According to ML-r2SCAN and r2SCAN+rVV10, Br2CsO3SeY in #14 has an ε_∞ of 2.94.

According to ML-r²SCAN, the Y–Ti antisite pair in N2TiY in #141 (charge: 0) has a total energy change on exchanging the positions of two nearby atoms of -0.25 eV.

According to ML-r2SCAN+rVV10, a neutral missing Ni atom in NbNiTe5 in #63 (at the Ni-rich extreme) has a formation energy E_f of 1.61 eV.

At the ML-HSE06 level, Ag3KS10 in #215 shows a predicted band-gap energy of 1.69 eV.